Cs5Cd3InBr3Cl11 in P63/mmc, No. 194 was studied in ML-r2SCAN+rVV10, where its spacing of the two lowest CBs equals 0.42 eV.
Within ML-r2SCAN, RaZnF4 in I41/a, No. 88 is found to have a spacing of the two lowest CBs of 2.66 eV.
Within ML-r2SCAN, Sc2GaN3 in P2/m, No. 10 is found to have a spacing of the two lowest CBs of 0.56 eV.
ordered K1.5Li1.5Sb in R-3m, No. 166 was studied in ML-r2SCAN+rVV10, where its spacing of the two lowest CBs equals 0.80 eV.
Within ML-r2SCAN+rVV10, NaBF4 in P4/nmm, No. 129 is found to have a spacing of the two lowest CBs of 1.75 eV.
Fr2VOF5 in P-1, No. 2 was studied in ML-r2SCAN, where its spacing of the two lowest CBs equals 0.04 eV.
Within ML-r2SCAN+rVV10, Rb2PbAt2F2 in I4/mmm, No. 139 is found to have a spacing of the two lowest CBs of 0.74 eV.
Within ML-r2SCAN+rVV10, Te8H15N5O8 in P-1, No. 2 is found to have a spacing of the two lowest CBs of 0.14 eV.
Within ML-r2SCAN, BaInCl5 in P212121 is found to have a spacing of the two lowest CBs of 0.29 eV.
Within ML-r2SCAN+rVV10, Cs2CuCdCl6 in I4/mmm, No. 139 is found to have a spacing of the two lowest CBs of 3.34 eV.
Within ML-r2SCAN+rVV10, C28H20O6 in P-1, No. 2 is found to have a spacing of the two lowest CBs of 0.07 eV.
Within ML-r2SCAN+rVV10, KFr3Br4 in Cmmm, No. 65 is found to have a spacing of the two lowest CBs of 0.92 eV.
Within ML-r2SCAN+rVV10, NaH2AsO4·H2O in P21/m, No. 11 is found to have a spacing of the two lowest CBs of 1.00 eV.
Within ML-r2SCAN, HfNbO4F in C2/m is found to have a spacing of the two lowest CBs of 0.22 eV.
Sr14Ca14YBi15Se10 in Cmmm, No. 65 was studied in ML-r2SCAN+rVV10, where its spacing of the two lowest CBs equals 0.06 eV.
KUNbS6 in P312, No. 149 was studied in ML-r2SCAN+rVV10, where its spacing of the two lowest CBs equals 0.08 eV.
ordered Sr0.2Ca0.8S in C2/m, No. 12 was studied in ML-r2SCAN+rVV10, where its spacing of the two lowest CBs equals 1.02 eV.
Within ML-r2SCAN+rVV10, GaInI4 in I-4 is found to have a spacing of the two lowest CBs of 0.73 eV.
BaAuPS4 in I-4, No. 82 was studied in ML-r2SCAN+rVV10, where its spacing of the two lowest CBs equals 0.79 eV.
Within ML-r2SCAN+rVV10, Cs3Gd2Cl9 in P321, No. 150 is found to have a spacing of the two lowest CBs of 0.02 eV.
Within ML-r2SCAN, Rb2Zr(BrO3)6 in R-3, No. 148 is found to have a spacing of the two lowest CBs of 0.01 eV.
MgV2O6·2H2O in C2/m, No. 12 was studied in ML-r2SCAN+rVV10, where its spacing of the two lowest CBs equals 0.04 eV.
Within ML-r2SCAN+rVV10, N8H5F in P21, No. 4 is found to have a spacing of the two lowest CBs of 0.01 eV.
Within ML-r2SCAN, CsMoSbO6 in Ima2 is found to have a spacing of the two lowest CBs of 0.23 eV.
LiLaY4Sn3Se11 in Pca21, No. 29 was studied in ML-r2SCAN+rVV10, where its spacing of the two lowest CBs equals 0.03 eV.
Within ML-r2SCAN+rVV10, C12H11N5O in P21, No. 4 is found to have a spacing of the two lowest CBs of 0.00 eV.
Within ML-r2SCAN+rVV10, C22H24N2O6 in P-1, No. 2 is found to have a spacing of the two lowest CBs of 0.26 eV.
K2NaPaO4 in R3, No. 146 was studied in ML-r2SCAN, where its spacing of the two lowest CBs equals 0.33 eV.
Ho(SeO3)I in Pnma, No. 62 was studied in ML-r2SCAN, where its spacing of the two lowest CBs equals 0.00 eV.
Within ML-r2SCAN+rVV10, C3H9AlBr2OGe in P21/c, No. 14 is found to have a spacing of the two lowest CBs of 0.08 eV.
Within ML-r2SCAN, Dy7O9F3 in R3, No. 146 is found to have a spacing of the two lowest CBs of 0.75 eV.
Within ML-r2SCAN, ThTl2P2 in P-3m1, No. 164 is found to have a spacing of the two lowest CBs of 0.23 eV.